These calculated values have been blurred a little, so none is exact

Interstitial C next to interstitial O in diamond cubic Si in Fd-3m was studied in approximate HSE, where its binding energy (positive if they attract) (between neutral defects) equals 1.51 eV. Within approximate HSE, oxygen-site nitrogen in β-Ga2O3 is found to have a transition level above valence band (+1/0) of 1.81 eV.